Estimates, from a fitted model

For each compound: ML-estimated enthalpy of formation [eV per atom]; ML-estimated bulk modulus [GPa]
Sr3MgMo2O8, -2.76, 146
HfAl0.59Zn2.41, -0.35, 108
PrSi₃ [Pm3̄m, no. 221], -0.46, 81
Cu₈GeO₆, -0.81, 100
TaSiIr2, -0.69, 281
AgCVO, -0.80, 136
Hf5Sb4, -0.69, 115
Bi₄Cu₁₂S₁₃, -0.32, 43.5